Compound & Space group & System & Method & Remark & Result \\
\hline
monoclinic ordered Sr3Sb0.5P1.5 & #11 & point defect P_Sr, in the growth that favours it most & ML-r2SCAN with HSE06 band edges & further charges may be stable & ΔHf (EF = E_VBM + Eg/2) 2.58 eV \\
1L-SnS2 on an AuAl2 (111) electrode & - & - & ML-r2SCAN+rVV10 & - & rigid work of separation 3.06 J/m² \\
amorphous Si0.55Al0.33La0.12OxNy (N/(N+O) = 0.22) & - & - & ML-HSE & a learned potential made the glass & predicted bandgap with tail states 4.54 eV \\
NaAgTe & P4/nmm & (100) surface & ML-r2SCAN+rVV10 & - & IP 4.33 eV \\
tetragonal In5Zn4Y2B10C2 & #139 & B/Zn site exchange, charge: 0 & ML-r²SCAN & - & energy cost of swapping two nearby atoms 2.31 eV \\
KCoPtCl6 & C2 & - & ML-r2SCAN+U+rVV10 & - & ΔEf -1.10 eV per atom \\
cubic Rh2HfLa & #225 & - & ML-r²SCAN & - & plasma energy 5.09 eV \\
amorphous Si78Ni22 oxynitride with 52% N & - & - & ML-r²SCAN & a learned potential made the glass & low-frequency dielectric constant 7.43 \\
rhombohedral RhPt2Sn8Ga5 & #166 & - & ML-r²SCAN & - & plasma energy 4.81 eV \\
β-Al0.75In0.25GaO3/β-Al1.25In0.5Ga0.25O3 on β-Al1.25Ga0.75O3(−201) & - & - & an ML model of a dielectric-dependent hybrid+SOC & this method failed a lab check & VBO (β-Al0.75In0.25GaO3 − β-Al1.25In0.5Ga0.25O3) -0.08 eV \\
trigonal RuBi2YBa3O9 & #154 & - & ML-r²SCAN & - & effective mass of a hole (m*h) 8.6 m₀ \\
LaAm3Ta2Cr2O12 & P212121 & - & ML-r2SCAN, quasi-harmonic to first order & - & r2SCAN-calculated average linear thermal expansivity at room temperature 8.1 ×10⁻⁶ K⁻¹ \\
amorphous Hf0.55Lu0.23Sr0.22O1.665 & - & - & ML-r2SCAN+rVV10 & a learned potential made the glass & modulus of elasticity 111 GPa \\
1L-α-In2Se3 (octahedral In down) on an Ir (110) electrode & - & - & ML-r2SCAN+rVV10 & - & rigid work of separation 2.52 J/m² \\
rhombohedral KLuS2 (10-11) with an orthorhombic TiGe2 (111) overlayer & - & - & ML-r2SCAN+rVV10 with HSE06 band edges & this method failed a lab check & Schottky barrier height for electrons 1.22 eV \\
LaCo5Si3 & Cmcm & - & ML-r²SCAN & - & B0 160 GPa \\
1L-ZrS2 on a VS2 electrode & - & - & ML-r2SCAN+rVV10 & - & rigid work of separation 0.25 J/m² \\
amorphous Ba0.67Zr0.27Ta0.06O1.36 & - & - & ML-r2SCAN+rVV10 & a learned potential made the glass & formation energy relative to the pure elements -3.27 eV per atom \\
amorphous Ge11Se61Si28 & - & - & ML-r2SCAN+D3 & a learned potential made the glass & predicted gap without tail states 2.11 eV \\
tetragonal Ni9Ga2VSc16Y16 & #123 & - & ML-r²SCAN & - & ΔEf -0.23 eV per atom \\
orthorhombic Ta4CuTe4 & #72 & - & ML-r²SCAN & - & ΔEf -0.32 eV per atom \\
monoclinic CaP4 & #14 & - & ML-r²SCAN & without LO-TO splitting & highest optical phonon frequency at Γ 486 cm^-1 \\
amorphous Al73Si17Zr10 oxide & - & - & ML-r2SCAN+rVV10 & a learned potential made the glass & modulus of elasticity 137 GPa \\
β-(AlxGa1−x)2O3 (x = 0.75)/β-AlInxGa1−xO3 (x = 0.25) heterostructure (substrate: β-Al0.5Ga1.5O3(001)) & - & - & an ML model of a dielectric-dependent hybrid+SOC & this method failed a lab check & CBO (β-AlIn0.25Ga0.75O3 − β-Al1.5Ga0.5O3) -0.80 eV \\
F-43m ZnS(110) on Pbcn MgNb2O6(100) & - & - & ML-r2SCAN+rVV10 & this method failed a lab check & work of separation (WoS) 0.81 J/m² \\
orthorhombic V2RhSi6 & #21 & - & ML-r²SCAN & - & elastic shear modulus 144 GPa \\
triclinic V32FeBa3O56 & #1 & - & ML-r²SCAN & - & predicted bandgap 0.07 eV \\
TbSi3BW2 & P-6m2 & - & ML-r²SCAN & - & ΔEf -0.39 eV per atom \\
tetragonal Zn5CaO6 & #131 & - & ML-r2SCAN+U & - & predicted bandgap 1.13 eV \\
rhombohedral AlSc2N3 & #160 & - & ML-r²SCAN & - & predicted bandgap 1.13 eV \\
rhombohedral Hf4Pt2Co & #166 & - & ML-r²SCAN & - & ΔEf -0.79 eV per atom \\
4H-SiC–a-Rh2Zr2O7 interface & - & - & ML-r2SCAN with hybrid band edges & a learned potential made the glass; this method failed a lab check & ΔEc (Rh2Zr2O7 minus 4H-SiC) -0.16 eV \\